Estimates, from a fitted model

compound | ML-estimated compression modulus [GPa]
BaAsO2I: 34.2
Co2O3: 236
Ti2Ce2S7: 73
Ti0.59V0.41: 119
NOs2: 387
Nd4PdO8: 145
Al2Mg: 62
InGeS3 (No. 162): 38.1
Ga2FeSm2O7: 163
Mn0.9Mg0.1As: 55
Co3Cd2Tl9I19: 15.2
Nb2Pd0.9Au0.1: 204
LaMn0.87Ga0.13O3: 141
Sr12InH4C18: 51
TiAlS4: 38.2
Ca3BSb3: 39.4
CaMgAu: 52
Cu3Te4P: 57
EuH3: 39.5
ZrAsS (No. 129): 114
Rb3N: 10.1
SnMgP2: 63
Zn3Y1.96Cr0.04Si6O18: 140
Mo7B3 (No. 186): 309
In0.8Co5.8144Ni0.5056Ir0.88: 178
Mn3CaO7: 97
Cu4SnTm: 108
Pb0.4Ca0.3Sr0.255Ga0.045MoO4 (No. 88): 74
BaGd: 15.8
GdGa10Cu2: 80
V10Te: 158
Cd4Te7: 38.6